Estimates from a network trained on simulations

We ran ML-HSE06 on K8Ga27Sb19 in R3 and found that its estimated band gap is 0.6 eV.
When the Mg(10-11)/SiSe₂(010) interface is calculated with ML-r2SCAN+rVV10 (remark: this method failed a lab check), the work of interfacial separation is 0.4 J m⁻².
We ran ML-r2SCAN with HSE06 band edges on V2B3 on Si(110) (remark: this method failed a lab check) and found that its n-type Schottky barrier height is 0.5 eV.
We ran ML-r2SCAN on the (100) surface of Na2NbSi4S11 in I4/m and found that its ionisation energy is 5.5 eV.
When Cs₂Ni(SO₄)₂·6H₂O in P2₁/c is calculated with ML-r2SCAN+U, the E_f is -1.5 eV atom⁻¹.
When a dilute Y impurity in tungsten (W) in Pm-3n is calculated with ML-r2SCAN, the impurity solution energy relative to its pure element is 2.9 eV.
When vacancy-mediated oxygen self-diffusion in HgAsO₃ in P4mm (ion charge: -2, path: the easiest) is calculated with ML-r2SCAN on a learned potential's paths, the migration energy ΔE_m is 0.6 eV.
When Co2Si on 4H-SiC(000-1) is calculated with ML-r2SCAN with HSE06 band edges (remark: this method failed a lab check), the n-type Schottky barrier height is 1.4 eV.
We ran ML-r2SCAN on neutral V_{Ti} in CaTi₂Au in Cmcm (Ti-rich) and found that its formation enthalpy is 1.7 eV.
We ran ML-r2SCAN on Nb₃Rh on a Ge(001) substrate and found that its interfacial energy is 0.5 J m⁻².
When a LiC(101)/Ba₂BiSbO₆(11-20) stack is calculated with ML-r2SCAN+rVV10 with HSE06 band edges, the band offset VBM(LiC) − VBM(Ba₂BiSbO₆) is -1.5 eV.
When Re(0001) on HfSiO4(101) (zircon structure) is calculated with ML-r2SCAN+rVV10 with HSE06 band edges, the n-type Schottky barrier height is 3.5 eV.
When GeAs2Se4 in R-3m is calculated with ML-HSE06, the estimated band gap is 0.8 eV.
We ran ML-r2SCAN on PrY3Zn2 in P4/mmm (remark: 4f levels left out) and found that its estimated band gap is 0.0 eV.
We ran ML-r2SCAN+rVV10 on Pr₃Zn₃Bi₄PtRh in P2₁/c and found that its free-carrier plasma frequency is 2.1 eV.
We ran ML-r2SCAN on the (102) surface of CsCdP3O9 in Pnma and found that its ionisation energy is 6.6 eV.